Properties predicted by machine learning for materials that may not exist (not calculations)

tetragonal Sr₂GeTeO₆ (I4/m, tetragonal); ML-r²SCAN+U; density 5.96 g/cm³
tetragonal La₅Mg₄Hf (P4/mmm, tetragonal); ML-r2SCAN; volume 31.2 Å³/atom
Y3Co2Pt (P4/mmm); ML-r2SCAN (remark: probably metallic, and in good metals electrons carry most of the heat); minimum lattice thermal conductivity 0.706 W/(m K)
orthorhombic Li₃SmBr₃Cl₃ (Fmm2, orthorhombic); ML-HSE06; electronic polarisability 23.9 Å³ per formula unit